Neural-network predictions for possibly hypothetical materials.

Q: What does ML-r²SCAN+SOC give for CuSb2 [No. 14]?
A: The spin-splitting energy ΔE (VB) is 0.00 meV.

Q: What does ML-r²SCAN give for InUZn4 [I41/amd]?
A: The magnetic energy difference ΔE = E_other − EFM (lowest-energy other order) is -51 meV per magnetic atom.

Q: What does ML-r²SCAN+rVV10 give for Ca9Sc4Sb5Te6 [No. 87]?
A: The quasi-static Q_LSPR (−ε1/ε2) at 633 nm is 0.02.

Task: estimate the ML-r²SCAN+rVV10 result for glassy Si20Sb39Te41 (at.%) (remark: a learned potential made the glass).
Answer: mean coordination number 2.9

Task: estimate the ML-r²SCAN shifted to the HSE06 gap result for K4Zn6Ru2O13 [No. 58].
Answer: birefringence Δn at 589 nm 0.241

Q: What does ML-HSE give for RbNaZn2As2 [No. 164]?
A: The estimated minimum direct band gap is 1.12 eV.

Task: estimate the ML-r²SCAN result for ScCoTe4 [P2/m].
Answer: imaginary dielectric function ε2 (interband only) at 2 eV 13.9

Task: estimate the ML-r²SCAN result for MnCo5Ga4 [Fm-3m].
Answer: Young's modulus 234 GPa

Q: What does ML-r²SCAN+SOC give for C14H16N14Zn [C2/m]?
A: The spin-splitting coefficient αCB is 0.0000 eV Å.

Task: estimate the ML-r²SCAN+SOC result for InAsO3 [Pnma].
Answer: bandgap (r2SCAN, SOC included) 2.66 eV

Q: What does ML-r²SCAN+rVV10 with HSE06 band edges give for a film of tetragonal InGaSb2(100) [zincblende (110)] on cubic C(100)?
A: The conduction-band offset (InGaSb2 minus C) is -4.22 eV.

Task: estimate the ML-r²SCAN result for Pt8InTe2 [No. 12].
Answer: spectral reflectance R(λ) at 650 nm 63.1 %